Task: estimate the ML model of a dielectric-dependent hybrid + SOC result for the Y$_{0.5}$La$_{0.5}$ScO$_3$/BiScO$_3$ interface (substrate: NaNbO$_3$(001)) (remark: this method failed a lab check).
Answer: valence-band offset (La$_{0.5}$Y$_{0.5}$ScO$_3$ minus BiScO$_3$) -1.0 eV